Throughout this document, values are a machine-learned model's estimates of what the named functional would produce, not calculations or measurements. Some random noise has been added.

The ML-predicted HSE06 functional places the pairing energy (isolated neutral defects minus neutral pair, positive if bound) for the 1NN complex of a monovacancy with one Y atom in place of a host Ge atom in germanium at 3.06 eV.
Our ML-predicted HSE06 estimate of the pair binding strength (energy by which the neutral pair lies below its separate neutral constituents) for a defect pair in SiGe, ordered as zinc blende (the real alloy is random) with an extra vanadium atom between lattice sites next to Cu on the Si sublattice is 2.2 eV.
Based on ML-predicted HSE06, the association energy (energy released on pairing, with all species neutral) for one Sr atom in place of a host Si atom and Cr substituting for Si in adjacent positions in the SiGe, ordered as zinc blende (the real alloy is random) lattice is estimated at 1.0 eV.
In the case of an interstitial Nb atom trapped at a vacant Si site in SiGe, ordered as zinc blende (the real alloy is random), the neutral complex binding energy from ML-predicted HSE06 is 2.6 eV.
For the pair binding strength (energy by which the neutral pair lies below its separate neutral constituents) for the Mo interstitial in the first coordination shell of a single Se atom replacing Ge in germanium, the ML-predicted HSE06 value is 1.4 eV.
Based on ML-predicted HSE06, the pair binding energy for an interstitial Ag atom paired with Br occupying one Si site at nearest-neighbour distance in SiGe (remark: all defects neutral) is estimated at about 1.78 eV.
The ML-predicted HSE06 value of the defect-pair binding energy (all species neutral, positive for attraction) for the nearest-neighbour configuration of a single Pt atom replacing Ge and the P-on-Si substitution in SiGe, ordered as zinc blende (the real alloy is random) is about 1.2 eV.
For the complex formed when the Ta interstitial joins a vacancy with three Sn on neighbouring lattice sites in silicon, the ML-predicted HSE06 interstitial trapping energy (energy before capture minus energy after, neutral charge states throughout) is 2.0 eV.
